Estimated by a model fitted to DFT

Formula; Theory; Remark; Interface separation energy [J/m²]
gadolinium scandate (001) on a sodium pentasulfide (110) substrate; surrogate r²SCAN+rVV10; -; 1.1
erbium arsenide (100) on a calcium carbonate (10-14) substrate; surrogate r²SCAN+rVV10; this method failed a lab check: work of separation; 0.68